Machine-learning estimates, not calculations

According to ML-HSE06, a W–O defect pair (W<sub>Ga</sub>–O<sub>As</sub>) in ZB gallium arsenide has a binding energy (positive if they attract) (O_As(-1) + W_Ga(+1) → O_As–W_Ga(0)) of 1.33 eV. At the ML-predicted HSE06 level, B on Si's site next to Sc on Si's site in beta-Si3N4 (space group P63/m) shows a binding energy (positive if they attract) (B_Si(0) + Sc_Si(-1) → B_Si–Sc_Si(-1)) of 0.59 eV. At the ML-predicted HSE06 level, O on N's site next to interstitial Cr in Si2N2O (space group Cmc21) shows a binding energy (positive if they attract) (O_N(-1) + Cr_i(-1) → O_N–Cr_i(-2)) of 1.93 eV. According to ML-predicted HSE06, interstitial Be next to interstitial N in monoclinic HfO2 (space group P21/c) has a binding energy (positive if they attract) (Be_i(+2) + N_i(-1) → Be_i–N_i(+1)) of 1.43 eV. At the ML-estimated HSE06 level, an O–Ca defect pair (O<sub>i</sub>–Ca<sub>In</sub>) in bixbyite indium(III) oxide (space group Ia-3) shows a binding energy (positive if they attract) (Fermi level at mid-gap) of 0.82 eV. At the ML-HSE06 level, a Ni–F defect pair (Ni<sub>i</sub>–F<sub>O</sub>) in periclase (magnesium oxide) shows a binding energy (positive if they attract) (F_O(+1) + Ni_i(0) + 2 e⁻ → F_O–Ni_i(-1)) of 0.74 eV. According to surrogate HSE06, F on P's site next to Si on In's site in zinc-blende InP (space group F-43m) has a binding energy (positive if they attract) (between neutral defects) of 0.84 eV. According to ML-estimated HSE06, a Hf–Be defect pair (Hf<sub>Zr</sub>–Be<sub>Zr</sub>) in monoclinic zirconium dioxide (space group P2<sub>1</sub>/c) has a binding energy (positive if they attract) (Be_Zr(+2) + Hf_Zr(0) → Be_Zr–Hf_Zr(+2)) of 0.03 eV. At the ML-HSE06 level, In on W's site next to Mg on W's site in 2H-WS2 (space group P63/mmc) shows a binding energy (positive if they attract) (In_W(-1) + Mg_W(-1) → In_W–Mg_W(-2)) of 0.31 eV. According to estimated HSE06, C on N's site next to La on Ga's site in wurtzite GaN (space group P63mc) has a binding energy (positive if they attract) (between neutral defects) of 0.41 eV. According to ML-predicted HSE06, a S–F defect pair (S<sub>O</sub>–F<sub>O</sub>) in α-aluminum oxide has a binding energy (positive if they attract) (Fermi level at the conduction band's bottom) of 0.78 eV. According to ML-HSE06, an Y–P defect pair (Y<sub>Si</sub>–P<sub>Si</sub>) in 4H-silicon carbide (space group P6<sub>3</sub>mc) has a binding energy (positive if they attract) (P_Si(+1) + Y_Si(0) → P_Si–Y_Si(+1)) of 0.29 eV. According to surrogate HSE06, a Sn–Sb defect pair (Sn<sub>Si</sub>–Sb<sub>Si</sub>) in low quartz (silica) has a binding energy (positive if they attract) (Sb_Si(+1) + Sn_Si(0) → Sb_Si–Sn_Si(+1)) of -0.01 eV. According to surrogate HSE06, an O–N defect pair (O<sub>Ge</sub>–N<sub>Ge</sub>) in diamond-cubic germanium has a binding energy (positive if they attract) (N_Ge(0) + O_Ge(0) → N_Ge–O_Ge(0)) of 2.18 eV. At the ML-HSE06 level, a Cr–Cl defect pair (Cr<sub>i</sub>–Cl<sub>i</sub>) in monoclinic gallium(III) oxide shows a binding energy (positive if they attract) (Cl_i(+1) + Cr_i(+3) → Cl_i–Cr_i(+4)) of -0.77 eV. According to ML-HSE06, a Cl–Y defect pair (Cl<sub>i</sub>–Y<sub>B</sub>) in c-boron nitride has a binding energy (positive if they attract) (Fermi level at mid-gap) of 0.92 eV. At the ML-estimated HSE06 level, a Sn–Si defect pair (Sn<sub>C</sub>–Si<sub>C</sub>) in cubic diamond (carbon) shows a binding energy (positive if they attract) (Si_C(0) + Sn_C(0) + h⁺ → Si_C–Sn_C(+1)) of -2 eV. According to ML-estimated HSE06, an Y–Cu defect pair (Y<sub>Ga</sub>–Cu<sub>In</sub>) in CuAu-type In<sub>0.5</sub>Ga<sub>0.5</sub>As (modeled as an ordered alloy) has a binding energy (positive if they attract) (between neutral defects) of 0.25 eV.